Read every value below as a machine-learned estimate of what the stated method would give, not as a calculation or measurement. Some random noise has been added.

Note that the surrogate HSE06 pair binding energy (energy of the isolated neutral defects minus that of the neutral pair) for the 1NN complex of a single S vacancy with Mo substituting for W in monolayer WS2 is about 0.7 eV.
If surrogate HSE06 is used for the nearest-neighbour pair of substitutional Cr on the In site and one Te atom in place of a host P atom in InP, the resulting neutral binding energy (referenced to the two isolated neutral defects, positive if pairing is favoured) is 0.6 eV.
The surrogate HSE06 prediction for the interstitial binding energy (relative to the existing neutral cluster and a distant neutral interstitial, positive if bound) of an interstitial Ag atom trapped by a cluster of two Bi substituted next to a vacancy in Ge is 2.3 eV.
In surrogate r2SCAN, the interface segregation energy (lowest-energy interface site minus semiconductor bulk site) associated with Ni at an interstitial site at an interface site in the WNi4/Si(110) stack (remark: an idealized interface) is about -1.63 eV.
For one Ni atom in an interstitial position trapped by the vacancy-centred AsV cluster in silicon (remark: all defects neutral), we find the surrogate HSE06 incremental interstitial binding energy to be 3.4 eV.
Here the binding energy (cost of moving the two defects far apart, all species neutral) for a vacancy left by a missing B atom in bulk hexagonal BN after capturing the Ni_i defect is given by surrogate HSE06 as about 7.7 eV.
The value we adopt for the surrogate HSE06 binding energy (neutral pair relative to its separate neutral parts, positive if bound) of the nearest-neighbour configuration of substitutional Sc on the Si site and Sb occupying one Ge site in SiGe, ordered as zinc blende (the real alloy is random) is 1.7 eV.
For reference, the surrogate r2SCAN interfacial segregation energy for the Ge-on-Si substitution at the WNi4/Si(110) interface (remark: an idealized interface) is 0.0 eV.
Estimated pair binding energy (neutral charge states, negative if unbound) for the nearest-neighbour configuration of the Cu interstitial and an interstitial Mn atom in germanium (surrogate HSE06): 0.88 eV.
